A fitted model's guesses (not calculations):

Q: What does ML-r²SCAN give for Cs<sub>2</sub>KAs [F-43m, cubic] (300 K)?
A: The median mean free path (MFP) of heat-conducting phonons is 5.2 nm.

Q: What does ML-r²SCAN give for Ca2Sn [Pnma] (at 300 K)?
A: The median mean free path (MFP) of heat-conducting phonons is 18.4 nm.

Task: estimate the ML-r2SCAN+U result for Ba<sub>11</sub>Sr<sub>4</sub>MnGe<sub>2</sub>O<sub>22</sub> [Cmce, orthorhombic] (300 K).
Answer: median mean free path (MFP) of heat-conducting phonons 14.7 nm

Q: What does ML-r²SCAN give for Ni<sub>2</sub>Hg<sub>2</sub>Te<sub>3</sub>As<sub>2</sub>O<sub>14</sub> [C2/c, monoclinic] (300 K)?
A: The median mean free path (MFP) of heat-conducting phonons is 21.4 nm.

Q: What does ML-r²SCAN give for SrZrN2 [R-3m] (at 300 K)?
A: The median mean free path (MFP) of heat-conducting phonons is 7.6 nm.

Task: estimate the ML-r²SCAN result for ErBi<sub>2</sub>O<sub>4</sub>Cl [P4/mbm, tetragonal] (300 K).
Answer: median mean free path (MFP) of heat-conducting phonons 25.1 nm

Task: estimate the ML-r2SCAN+U result for FePdPO6 [P-31c] (at 300 K).
Answer: median mean free path (MFP) of heat-conducting phonons 47 nm

Q: What does ML-r2SCAN+rVV10 give for ordered Mg<sub>0.5</sub>Zn<sub>0.5</sub>Te [Amm2, orthorhombic] (300 K)?
A: The median mean free path (MFP) of heat-conducting phonons is 73 nm.